Machine-learning estimates, not calculations

F4̄3m BN(111)B/Fd3̄m Si(111) by estimated r2SCAN+rVV10 => work of separation (WoS) 2.31 J/m²
Pm3̄m NiAl(110)/Pm3̄m UO₃(110) by estimated r2SCAN+rVV10 (remark: this method failed a lab check: work of separation) => work of separation (WoS) 1.65 J/m²